{"compound": "La2YRuO6", "space_group": "P21/c", "method": "ML-r²SCAN", "max. phonon frequency [cm⁻¹]": 652}
{"compound": "Zr3Ti4Tl2O16", "space_group": "Pm", "method": "ML-r²SCAN", "max. phonon frequency [cm⁻¹]": 887}
{"compound": "CdGeAsP", "space_group": "Cc", "method": "ML-r2SCAN+rVV10", "max. phonon frequency [cm⁻¹]": 378}
{"compound": "NiIrSbO6", "space_group": "P4_2nm", "method": "ML-r2SCAN+U", "max. phonon frequency [cm⁻¹]": 777}
{"compound": "KZnGa2P3", "space_group": "Ama2", "method": "ML-r²SCAN", "max. phonon frequency [cm⁻¹]": 397}
{"compound": "Rb2MgSe2", "space_group": "Immm", "method": "ML-r2SCAN+rVV10", "max. phonon frequency [cm⁻¹]": 333}
{"compound": "GeTe", "space_group": "Cmc21", "method": "ML-r2SCAN+rVV10", "max. phonon frequency [cm⁻¹]": 219}
{"compound": "Zn8TeSe7", "space_group": "F-43m", "method": "ML-r²SCAN", "max. phonon frequency [cm⁻¹]": 238}